Every entry in this file is a machine-learned estimate of what the listed functional would return, not a calculated or measured result. Some random noise has been added.

Applied to Sr(001) in contact with Ti-terminated Ti5Si3(0001) across an interface containing hydrogen at 1 monolayer coverage (remark: not checked against measurements), estimated r²SCAN gives the relaxed separation work (lower of the values for leaving the impurity on the film or on the substrate) as about 1.3 J m-2.
The relaxed separation energy per unit area that estimated r²SCAN+rVV10 assigns to an overlayer of Ca(111) on N-terminated Ta2N(11-21) with chlorine impurities at 3.9e14 cm⁻² at the buried interface (remark: this method has passed no lab check, and failed one on pairs that react) is 1.5 J m-2.
We report the estimated r²SCAN+rVV10 separation energy per unit area (after relaxation, impurity kept on the side that minimizes the energy) for the Rh(111)-on-CoSi(001) interface carrying 0.40 ML of sulfur (remark: this method has passed no lab check, and failed one on pairs that react) as 1.4 J m-2.
At the estimated r²SCAN+rVV10 level, the relaxed adhesion energy (work per area to split the interface, minimized over which surface keeps the impurity) for an interface holding 5.2 atoms/nm² of carbon between Ta(110) and tetragonal zirconia-type HfO2(001) (remark: this method failed a lab check: a work of adhesion's change between two substrates) is 2.0 J m-2.
As for W(110) on Y2SiO5(-111) with oxygen at a dose of 5.3e14 cm^-2 trapped beneath the film (remark: not checked against measurements), the work of separation after relaxation with estimated r²SCAN comes out at 1.1 J m-2.
